{"compound": "strontium magnesium arsenide SrMg2As2", "space_group": "P-3m1", "method": "ML-GW (G₀W₀@r2SCAN)", "predicted VBM–CBM gap [eV]": 2.48}
{"compound": "rubidium cadmium manganese fluoride Rb3Cd2MnF9", "space_group": "P-3m1", "method": "ML-hybrid DFT (HSE06)", "predicted VBM–CBM gap [eV]": 3.57}